At the ML-r2SCAN level, Al<sub>6</sub>Ba<sub>3</sub>FeGe<sub>6</sub>Pt<sub>6</sub> (space group I4/mmm) shows an average linear thermal expansivity at T = 300 K of 12.0 ppm/°C.

At the ML-r2SCAN+rVV10 with HSE06 band edges level, Im-3m Cs(110) on Cc BiScO3(010) (remark: this method failed a lab check) shows an n-type SBH of 0.25 eV.

According to ML-r2SCAN, In<sub>3</sub>LaY<sub>12</sub> (space group P4/mmm) has a shear modulus of 28.0 GPa.

According to an ML model of the study of a defect (r2SCAN+rVV10, against HSE06's band edges), an interstitial H atom in Al<sub>11</sub>BaCd<sub>2</sub>InSb<sub>14</sub> (space group Immm) (remark: further charges may be stable) has a defect formation enthalpy at mid-gap E<sub>F</sub> under the growth conditions most favourable to the defect of 1.28 eV.